crystal	space group	method	589 nm absorption coefficient due to k-conserving transitions [per μm]
KBi2US6	R3, #146	ML-r²SCAN+rVV10 shifted to the HSE06 gap	0
KIn2PdCl9F	P-1, #2	ML-r²SCAN+rVV10 shifted to the HSE06 gap	1